Q: What does ML-hybrid DFT (HSE06) give for palladium cadmium silicide (Pd₅CdSi) (P4/mmm)?
A: The estimated band gap Eg is 0.0 eV.

Task: estimate the ML-evGW0 result for rubidium titanium bismuth oxide (Rb₂TiBiO) (Cmcm).
Answer: estimated band gap Eg 1.3 eV

Q: What does ML-HSEsol give for Zn8In4VSb3N16 (P1)?
A: The estimated band gap Eg is 1.9 eV.

Q: What does ML-hybrid DFT (HSE06) give for AlNO₄ (P2/c)?
A: The estimated band gap Eg is 5.0 eV.

Task: estimate the ML-hybrid DFT (HSE06) result for barium gallium nitride (BaGaN) (Cm).
Answer: estimated band gap Eg 0.0 eV

Q: What does ML-hybrid DFT (HSE06) give for PH₂₄C₃₁N₉ (C2)?
A: The estimated band gap Eg is 3.4 eV.

Q: What does ML-hybrid DFT (HSE06) give for HfTi15Si9B7 (P63/mmc)?
A: The estimated band gap Eg is 0.0 eV.

Task: estimate the ML-hybrid DFT (HSE06) result for BF₃H₃N (C2/c).
Answer: estimated band gap Eg 9.8 eV